Surrogate-model predictions

[ML-estimated HSE06] zircon-type hafnium orthosilicate, B substitutional on Si next to a Zr substitutional on Si: association energy (> 0 is attractive) for (B_Si–Zr_Si)^{-} formed from B_Si^{-} + Zr_Si^{0} = 0.26 eV
[ML-estimated HSE06] monoclinic zirconium oxide, Fe substitutional on Zr next to a Hf substitutional on Zr (remark: shallow levels aren't counted): (−/2−) level relative to the valence band maximum = 3.36 eV
[ML-HSE06] 2H-molybdenum(IV) sulfide, H in an interstitial position next to a S self-interstitial (remark: shallow levels aren't counted): (0/−) level relative to the valence band maximum = 0.77 eV
[ML-predicted HSE06] wurtzite AlN in P63mc, Mn on Al's site next to Y on Al's site (remark: shallow levels aren't counted): (0/−) level relative to the valence band maximum = 2.44 eV
[ML-r²SCAN] HfO2 in Pca21, Si migration by the interstitial mechanism, polar orthorhombic, charge +2: migration barrier = 1.71 eV
[ML-estimated HSE06] zincblende Si0.5Ge0.5, Ge self-interstitial next to Mn in an interstitial position, ordered alloy phase: association energy (> 0 is attractive) for (Ge_i–Mn_i)^{0} formed from Ge_i^{0} + Mn_i^{0} = 0.91 eV
[surrogate HSE06] β-gallia in No. 12, F substitutional on O next to a Te substitutional on O: association energy (> 0 is attractive) for (F_O–Te_O)^{5+} formed from F_O^{+} + Te_O^{4+} = -0.87 eV
[estimated HSE06] ceria (cerium(IV) oxide) in No. 225, Hf substitutional on Ce next to an In substitutional on Ce: association energy (> 0 is attractive) for (Hf_Ce–In_Ce)^{-} formed from Hf_Ce^{0} + In_Ce^{-} = 0.23 eV
[ML-HSE06] α-gallium(III) nitride, Na substitutional on Ga next to F in an interstitial position (remark: shallow levels aren't counted): (0/−) level relative to the valence band maximum = 0.86 eV
[estimated HSE06] rutile titania, interstitial Sb diffusion, 3+ charge state: migration barrier = 1.48 eV
[ML-estimated HSE06] hexagonal La2O3 in P-3m1, S on O's site next to Zn on La's site: association energy (> 0 is attractive) for (S_O–Zn_La)^{3-} formed from S_O^{0} + Zn_La^{3-} = 1.13 eV
[ML-estimated HSE06] zinc-blende GaAs in F-43m, K on Ga's site next to interstitial C: association energy (> 0 is attractive) for (K_Ga–C_i)^{+} formed from K_Ga^{0} + C_i^{+} = 1.15 eV
[surrogate HSE06] cuprite dicopper oxide, interstitial Ta diffusion, 2+ charge state: migration barrier = 0.77 eV
[estimated HSE06] bixbyite indium sesquioxide in No. 206, Lu substitutional on In next to F in an interstitial position: association energy (> 0 is attractive) for (Lu_In–F_i)^{+} formed from Lu_In^{0} + F_i^{+} = 0.37 eV
[ML-HSE06] zirconium orthosilicate in No. 141, Ge substitutional on Zr next to a P substitutional on Si: association energy (> 0 is attractive) for (Ge_Zr–P_Si)^{+} formed from Ge_Zr^{0} + P_Si^{+} = 0.18 eV
[ML-estimated HSE06] cubic scandium(III) oxide, F substitutional on O next to a Se substitutional on O: association energy (> 0 is attractive) for Fermi energy at mid-gap = 0.26 eV